Machine-learning estimates for materials that may not exist (not calculations).

[ML-r2SCAN+rVV10] Hg7H11ClN2O2S (P-1, #2): hole mass = 1.0 m_e